Pt2EuAs2 [#129] was studied in ML-r2SCAN, where its estimated band gap E_g equals 0.0 eV.
Within ML-r2SCAN, the (110) surface of Ir6ZnGa4Sn [P4mm] is found to have a workfunction of 5.0 eV.
Within ML-r²SCAN+rVV10, the orthorhombic MoO3(100)/orthorhombic BaZnF4(010) interface (remark: this method failed a lab check) is found to have a W_sep of 0.2 J m⁻².
a-As6Ge29In15Se50 was studied in ML-r²SCAN with HSE06's shift (remark: a learned potential made the glass; this method failed a lab check), where its estimated E_g (Tauc) equals 0.9 eV.